Surrogate-model predictions

When CrB(111) deposited on Hf3Te2(001) is calculated with ML-predicted r2SCAN+rVV10, the W_sep is 0.56 J m⁻². When Fd-3m Bi2Ru2O7(110) on Pm-3m YPd3(110) is calculated with ML-predicted r2SCAN+rVV10, the W_sep is 3.28 J m⁻². When Pm-3n Nb3Te(110) on Fm-3m Rh2P(110) is calculated with ML-predicted r2SCAN+rVV10, the W_sep is 4.45 J m⁻². When rock salt-structured NaF(110) covered by Ba(110) is calculated with ML-predicted r2SCAN+rVV10 (remark: this method failed a lab check: a work of adhesion's change between two substrates), the W_sep is 0.54 J m⁻². We ran ML-predicted r2SCAN+rVV10 on hexagonal Co(10-10) deposited on TaNi3(001) and found that its W_sep is 4.99 J m⁻². We ran ML-predicted r2SCAN+rVV10 on P4/nmm BaHCl(001) on Imma Zn2SnO4(001) [spinel (100)] and found that its W_sep is 0.62 J m⁻². When V3Ge(100) deposited on MgTi2O5(001) is calculated with ML-predicted r2SCAN+rVV10 (remark: this method failed a lab check: work of separation), the W_sep is 2.37 J m⁻². When Fm-3m CsH(100) on P21/c ZrO2(110) is calculated with ML-predicted r2SCAN+rVV10, the W_sep is 0.93 J m⁻². When ZrTe(11-20) deposited on Ni2Si(001) is calculated with ML-predicted r2SCAN+rVV10, the W_sep is 2.51 J m⁻². When B-ended aluminium diboride-structured AlB2(0001) covered by Ir(001) is calculated with ML-predicted r2SCAN+rVV10 (remark: this method has passed no lab check, and failed one on pairs that react), the W_sep is 4.55 J m⁻². We ran ML-predicted r2SCAN+rVV10 on P-4m2 InGaP2(100) [zincblende (110)] on Fm-3m PbF2(110) and found that its W_sep is 0.95 J m⁻². When FeAl6(001) deposited on VTc(111) is calculated with ML-predicted r2SCAN+rVV10, the W_sep is 4.69 J m⁻².